Machine-learning estimates, not calculations

Crystal & Functional & Remark & Result \\
\hline
P63/mcm Zr5Ge3(0001) on P-3m1 SrZn2P2(0001) & ML-predicted r2SCAN+rVV10 & this method failed a lab check: work of separation & work of separation (WoS) 2.18 J/m^2 \\
I4/mcm W5Si3(110) on Cmcm FeAl6(111) & ML-predicted r2SCAN+rVV10 & - & work of separation (WoS) 3.39 J/m^2 \\
Ni$_2$Si(101)–Sr(001) interface & ML-predicted r2SCAN+rVV10 & this method has passed no lab check, and failed one on pairs that react & interfacial cleavage energy 2.1 J/m^2 \\
CaPtO$_3$(110)/InTaO$_4$(110) interface & ML-predicted r2SCAN+rVV10 & - & work of separation (WoS) 2.77 J/m^2 \\
NdTe(100)/BaMoO$_4$(001) interface & ML-predicted r2SCAN+rVV10 & this method failed a lab check: work of separation & work of separation (WoS) 0.66 J/m^2 \\
Hf$_3$Si$_2$(111)/tetragonal YSi$_2$(101) interface & ML-predicted r2SCAN+rVV10 & - & work of separation (WoS) 3.3 J/m^2 \\
TiAlN$_2$(001) [rock salt (100)]/HfTe$_2$(0001) interface & ML-predicted r2SCAN+rVV10 & - & work of separation (WoS) 1.16 J/m^2 \\
Mg(0001)/Pd$_4$Se(110) interface & ML-predicted r2SCAN+rVV10 & - & work of separation (WoS) 3.38 J/m^2 \\
Im-3m Mo(100) on P-1 In4Sn3O12(01-1) & ML-predicted r2SCAN+rVV10 & this method failed a lab check: work of separation & work of separation (WoS) 3.16 J/m^2 \\
Ti$_6$O(10-10)/SnSe(111) [Cmcm] interface & ML-predicted r2SCAN+rVV10 & this method failed a lab check: work of separation & work of separation (WoS) 3.31 J/m^2 \\
NbSi$_2$(11−21)–Ni(001) interface & ML-predicted r2SCAN+rVV10 & this method has passed no lab check, and failed one on pairs that react & interfacial cleavage energy 4.64 J/m^2 \\
Cmcm CaAg(010) on P42/mnm SnO2(101) & ML-predicted r2SCAN+rVV10 & this method failed a lab check: work of separation & work of separation (WoS) 2.93 J/m^2 \\